Estimated by a model fitted to DFT

Crystal, Theory, Remark, Work of separation [J/m²]
FeB(001) grown on InAs(110), ML-predicted r2SCAN+rVV10, this method failed a lab check: work of separation, 1.47
HoMg(100) grown on ZrW2(110), ML-predicted r2SCAN+rVV10, -, 3.56
YCo5(0001) grown on Ta2C(0001), ML-predicted r2SCAN+rVV10, -, 5.16
Li(110) on SrF2(111) (fluorite structure), ML-predicted r2SCAN+rVV10, this method failed a lab check: a work of adhesion's change between two substrates, 0.52
Fm-3m Co2MnGa(110) on R-3m PdCoO2(01-12), ML-predicted r2SCAN+rVV10, -, 2.77
P63/mmc Ti2AlC(0001) on R-3m Bi2Te3(0001), ML-predicted r2SCAN+rVV10, this method failed a lab check: work of separation, 2.63
PrAlO3(11-20) grown on CuGaS2(110), ML-predicted r2SCAN+rVV10, -, 1.27
PdS(101) grown on cubic GaN(110), ML-predicted r2SCAN+rVV10, -, 1.2
InF3(0001) grown on CeO2(111), ML-predicted r2SCAN+rVV10, -, 0.79
HfB2(0001) grown on PdSb2(111), ML-predicted r2SCAN+rVV10, -, 3.69
TiAlN2(001) [rock salt (100)] grown on Ag2ZnSiS4(010), ML-predicted r2SCAN+rVV10, this method failed a lab check: work of separation, 1.12
HoTl(110) grown on Mg(10-10), ML-predicted r2SCAN+rVV10, -, 1.57
Hf2Te(100) grown on NbGa3(112), ML-predicted r2SCAN+rVV10, -, 2.16
P4/mbm V3B2(100) on P42/mnm Ti2N(110), ML-predicted r2SCAN+rVV10, -, 4.77
Ta2Si(112) grown on SnSe2(0001), ML-predicted r2SCAN+rVV10, this method failed a lab check: work of separation, 2.99
Ag2F(10-10) grown on BaZnF4(010), ML-predicted r2SCAN+rVV10, this method failed a lab check: work of separation, 0.57
Fe(110) grown on MnIr(101), ML-predicted r2SCAN+rVV10, -, 4.78
I4/mcm Ir3Si(110) on I41/amd TiO2(101), ML-predicted r2SCAN+rVV10, this method failed a lab check: work of separation, 1.57
tetragonal ZrO2(001) grown on Lu2WO6(101), ML-predicted r2SCAN+rVV10, -, 3.03
I4/mmm WSi2(001) on C2/c Pd5B2(201), ML-predicted r2SCAN+rVV10, -, 3.65
Ba2OTe(001) grown on MgNb2O6(110), ML-predicted r2SCAN+rVV10, -, 0.72
YB6(110) grown on TmMg(100), ML-predicted r2SCAN+rVV10, -, 3.52
Cu(111) grown on Ni3B(010), ML-predicted r2SCAN+rVV10, -, 4.21
NbAu2(11-20) grown on Au(100), ML-predicted r2SCAN+rVV10, -, 3.07
Mo(110) coating on B-terminated ScB2(0001), ML-predicted r2SCAN+rVV10, "this method has passed no lab check, and failed one on pairs that react", 6.11
Fm-3m Au(111) on I-42m Cu2HgSiTe4(001), ML-predicted r2SCAN+rVV10, this method failed a lab check: work of separation, 0.99
Fm-3m Al(111) on I41/a SrMoO4(112), ML-predicted r2SCAN+rVV10, this method failed a lab check: work of separation, 0.63
BiI3(01-12) grown on LaN(100), ML-predicted r2SCAN+rVV10, -, 0.6
Pm-3m CoGa(111) on P63/mmc LaSeF(0001), ML-predicted r2SCAN+rVV10, this method failed a lab check: work of separation, 1.16
P-4m2 InGaP2(100) [zincblende (110)] on Fddd RuAl2(001), ML-predicted r2SCAN+rVV10, -, 1.76
Ca(110) grown on CuInS2(110), ML-predicted r2SCAN+rVV10, this method failed a lab check: work of separation, 2.22
SrMg(110) grown on KSmS2(10-14), ML-predicted r2SCAN+rVV10, this method failed a lab check: work of separation, 0.84